Calculated results with some random noise added

## monoclinic HfO2 (P21/c), Ba on Hf's site next to S on O's site
approximate HSE06 results
remark: Ba_Hf–S_O(+4) may not be converged
(4+/2+) defect level above the top of the valence band: 1.48 eV